Output of a DFT surrogate for possibly hypothetical materials (not calculations).

At the ML-HSE06 hybrid DFT level, Sr4TiN4 (Cmcm, No. 63) shows an estimated band-gap energy of 2.12 eV.
According to ML-r2SCAN meta-GGA, amorphous As49La43Sr8 oxide (remark: a learned potential made the glass) has an E_form of -2.81 eV atom⁻¹.
According to ML-r2SCAN meta-GGA, V4W3Ru (Pmmm, No. 47) has a B0 of 267 GPa.
At the ML-r2SCAN meta-GGA level, Pt2InBi2(110) surface (P2_1/m, No. 11) shows a WF of 4.22 eV.
According to ML-r2SCAN with HSE06's shift, Al–Te–Zn–O glass (30 at.% Al, 7 at.% Te, 1.9 at.% Zn and 61 at.% O) (remark: a learned potential made the glass; this method failed a lab check) has an estimated Tauc gap of 4.34 eV.
According to ML-HSE06 with spin–orbit coupling, Al0.0625Ga0.9375As0.4375Sb0.5625/In0.125Ga0.875As0.125Sb0.875 (substrate: In0.3125Al0.6875As0.875Sb0.125(001)) (remark: this method failed a lab check) has a VBO (first layer relative to the second layer) of -0.39 eV.
At the ML-r2SCAN meta-GGA level, TiSi2N4 (P6_3/mmc, No. 194) (temperature: 300) shows an isotropic average of the lattice thermal conductivity tensor at room temperature without isotopic disorder (phonon Boltzmann equation, r2SCAN meta-GGA) of 93 W/(m·K).
According to ML-r2SCAN+rVV10 with HSE06 band edges, a bcc W(111) contact on tetragonal BaSrTi2O6(110) [perovskite (100)] (remark: this method failed a lab check) has an n-type SBH of 0.27 eV.